At the ML-r²SCAN level, the neutral Vac_B defect in V5Ge3B (P63/mcm) (at the B-rich extreme) shows a defect formation energy of 0.86 eV.
At the ML-r2SCAN+rVV10 level, CoSi9Se3 (I4mm) shows a bulk modulus of 73 GPa.
At the ML-r2SCAN+rVV10 level, a-PSiHfOxNy (P:Si:Hf = 82:14:4, O:N = 54:46) (remark: a learned potential made the glass) shows a Young's modulus of 122 GPa.
At the ML-r2SCAN+rVV10 level, amorphous Hf80Al16Y4 oxynitride with 55% N (remark: a learned potential made the glass) shows a formation energy of -2.54 eV/atom.